1. monoclinic Be2B2PN5 [C2], nitrogen vacancy (V_N) diffusion, ion charge: -3, path: the easiest: ML-r²SCAN on a learned potential's paths E_mig 3.72 eV